Values estimated by a neural network for materials that may not exist (not calculations).

compound	functional	remark	energy of formation from the elements [eV atom⁻¹]
Ge0.26Te0.51Se0.23 glass	ML-r2SCAN+rVV10	a learned potential made the glass	-0.02
In0.67Si0.19Ga0.14O1.595 glass	ML-r2SCAN+rVV10	a learned potential made the glass	-2.06
non-crystalline Ti0.6Ta0.16Si0.24	ML-DFT-r2SCAN	a learned potential made the glass	-0.31
Si0.81Zn0.19O1.81 glass	ML-r2SCAN+rVV10	a learned potential made the glass	-2.76
Se0.88S0.12 glass	ML-r2SCAN+rVV10	a learned potential made the glass	0.10
amorphous Zn55Sb30W15 oxide	ML-r2SCAN+rVV10	a learned potential made the glass	-1.74
AlSiOxNy glass (Al:Si = 67:33, O:N = 51:49)	ML-r2SCAN+rVV10	a learned potential made the glass	-2.15
amorphous Zr53Nb24La23 oxide	ML-r2SCAN+rVV10	a learned potential made the glass	-3.51